Rough figures, taken from calculations and perturbed at random

approximate HSE06 hybrid DFT predicts that the Be-Si pair (Be<sub>B</sub>–Si<sub>As</sub>) in cubic BAs has a transition level below conduction band (-1/-2) of 0.79 eV. approximate HSE06 hybrid DFT gives F on O's site next to P on Si's site in alpha-quartz SiO2 (P3221) a transition level below conduction band (0/-2) of 0.36 eV. approximate HSE06 hybrid DFT gives the N-Nb pair (N<sub>O</sub>–Nb<sub>Hf</sub>) in monoclinic HfO<sub>2</sub> (P2<sub>1</sub>/c, #14) (remark: the host may rearrange around N_O–Nb_Hf(+4)) a transition level below conduction band (+4/+3) of 3.99 eV. approximate HSE06 hybrid DFT predicts that the Hf-Li pair (Hf<sub>In</sub>–Li<sub>Zn</sub>) in monoclinic InGaZnO<sub>4</sub> (P2/m, #10) (chemically ordered alloy) has a transition level below conduction band (+2/+1) of 2.71 eV. approximate HSE06 hybrid DFT predicts that F on O's site next to Ge on Y's site in cubic Y2O3 (Ia-3) has a transition level below conduction band (-1/-2) of 0.46 eV. approximate HSE06 hybrid DFT predicts that the H-O pair (H<sub>i</sub>–O<sub>i</sub>) in monoclinic ordered Hf<sub>0.5</sub>Zr<sub>0.5</sub>O<sub>2</sub> (Pc, #7) (chemically ordered alloy) has a transition level below conduction band (+1/-1) of 3.21 eV. approximate HSE06 hybrid DFT gives the N-Zr pair (N<sub>O</sub>–Zr<sub>Sc</sub>) in cubic Sc<sub>2</sub>O<sub>3</sub> (Ia-3, #206) a transition level below conduction band (+3/+2) of 4 eV. approximate HSE06 hybrid DFT gives B on Ga's site next to Cd on Ga's site in wurtzite GaN (P63mc) a transition level below conduction band (+1/0) of 3.2 eV. approximate HSE06 hybrid DFT gives O on N's site next to a vacancy of Si in β-Si3N4 (P63/m) (remark: the host may rearrange around O_N–v_Si(0); the host may rearrange around O_N–v_Si(-1); O_N–v_Si can rearrange into a lower defect) a transition level below conduction band (0/-1) of 4.94 eV. approximate HSE06 hybrid DFT gives the In-vacancy pair (In<sub>Ga</sub>–Va<sub>Ga</sub>) in GaAs (remark: In_Ga–v_Ga can rearrange into a lower defect) a transition level below conduction band (-2/-3) of 0.29 eV.